Estimates for ideal, clean interfaces

rhombohedral LiPb(10-11)/monoclinic Ta$_{6}$S(001) by ML-predicted r2SCAN+rVV10 → work of separation 2.5 J m-2
cubic AuZn(110)/monoclinic CuAl(11-2) by ML-predicted r2SCAN+rVV10 → work of separation 2.3 J m-2